## rhombohedral Fe6B4Pd3Rh3 [R3m, no. 160]
ML-r²SCAN results
log moment slope with log volume: 0.65

## Rb2Se [Pnma]
ML-r²SCAN results
r2SCAN gap without the coupling: 2.30 eV